Surrogate-model predictions for possibly hypothetical materials (not simulated directly):

BaCsCuS4Zr (space group Ama2, #40) was studied in ML-r2SCAN+rVV10, where its shear modulus equals 14 GPa.

Mg migration by the interstitial mechanism in Mg2GeO4 (space group Pnma) (charge: 2, path: the easiest) was studied in ML-HSE06 on a learned potential's paths, where its migration barrier equals 1.0 eV.

Within an ML model of a dielectric-dependent hybrid + spin-orbit coupling, a KTaO3/KTaxNb1−xO3 (x = 0.25) heterostructure, pseudomorphic on NdGaO3(001) (remark: this method failed a lab check) is found to have an electron barrier from the first layer into the second of -0.6 eV.

A dilute Si solute in Ni (space group P63/mmc) was studied in ML-r2SCAN meta-GGA, where its heat of solution from its element equals -1.5 eV.